Estimates for ideal, clean interfaces

ML-estimated r²SCAN+rVV10 predicts that orthorhombic Ba2ZnBi2 (110) covered by hexagonal V2GaC (10-10) (remark: this method failed a lab check: work of separation) has a separation work of 0.84 J/m².
ML-estimated r²SCAN+rVV10 predicts that Fm-3m DyH2(111) on P-31m PbSb2O6(11-20) (remark: this method failed a lab check: work of separation) has a separation work of 2.87 J/m².
ML-estimated r²SCAN+rVV10 gives Cmcm SrSn(010) on Fd-3m Si(111) (remark: this method failed a lab check: work of separation) a separation work of 1.51 J/m².
ML-estimated r²SCAN+rVV10 predicts that caesium chloride-structured RuSi (110) covered by Pt3Sn (111) (remark: this method has passed no lab check, and failed one on pairs that react) has an ideal work of separation (W_sep) of 3.17 J/m².